cubic HoTl(100) on a hexagonal TaB2(10-11) substrate by ML-r²SCAN+rVV10 -> work function of the film minus that of the substrate -1.1 eV